In place of calculations or measurements, all entries below give a machine-learned model's estimate of what the named method would yield. Some random noise has been added.

The ML-estimated r2SCAN result for the segregation energy per atom (most stable interface position minus a position inside the semiconductor) of substitutional sulfur at the boundary between Ge (110) and a film of Ti5Si3 (remark: an idealized interface) is -3.5 eV.
For an extra aluminum atom between lattice sites at the interface of ScRu on Ge (001) (remark: an idealized interface), ML-estimated r2SCAN gives the interfacial dopant segregation energy as -2.40 eV.
If ML-estimated HSE06 is used for Bi on La's site next to interstitial O in rhombohedral LaAlO3 (R-3c), the resulting binding energy for neutral pair from neutral constituents (positive means attraction) is about 2.7 eV.
The ML-estimated r2SCAN functional places the bulk-to-interface transfer energy (dopant energy at the best interface site minus that in the semiconductor) for interstitial vanadium at the boundary between Si (110) and a film of Hf2Ga3 (remark: an idealized interface) at -3.3 eV.
Modelling Sb on Si's site next to interstitial Zr in diamond cubic Si (Fd-3m) with ML-estimated HSE06, one finds that the pairing energy (neutral pair from neutral constituents, positive means attraction) is about 0.3 eV.
ML-estimated HSE06 | the Pt-C pair (Pt(Zn)–Cᵢ) in zinc oxide | pairing energy (neutral pair from neutral constituents, positive if bound) | about 3.62 eV
Method: ML-estimated r²SCAN+rVV10; property: work of separation (relaxed, with the impurity staying on whichever surface gives the lower energy); structure: SnO2 (110) (rutile type) covered first with oxygen at 12.8 atoms per nm² and then with Ag (001) (remark: this method failed a lab check: a work of adhesion's change between two substrates); value: 1.3 J m⁻².
